Surrogate-model predictions

Formula  Method  Remark  Work of separation [J/m²]
hexagonal niobium nitride (10-12)/Pd$_{4}$Se(100)  ML-estimated r²SCAN+rVV10  -  4.43
rhodium silicide (110)/hafnium silicate (100)  ML-estimated r²SCAN+rVV10  this method failed a lab check: work of separation  0.81
bcc tungsten(110)/lithium cobalt oxide (10-14)  ML-estimated r²SCAN+rVV10  this method failed a lab check: work of separation  2.67
Y-terminated aluminium diboride-type yttrium diboride (0001)/molybdenum(110) interface  ML-estimated r²SCAN+rVV10  this method has passed no lab check, and failed one on pairs that react  3.19
LiGa(110)/silver gallium sulfide (101)  ML-estimated r²SCAN+rVV10  this method failed a lab check: work of separation  1.29
GST124(0001)/calcium chromate (100)  ML-estimated r²SCAN+rVV10  -  0.32
Cmcm SrSn(010) on Fm-3m RaF2(111)  ML-estimated r²SCAN+rVV10  this method failed a lab check: work of separation  0.5
CrB-type niobium monoboride (111)/scandium(0001) interface  ML-estimated r²SCAN+rVV10  this method has passed no lab check, and failed one on pairs that react  3.95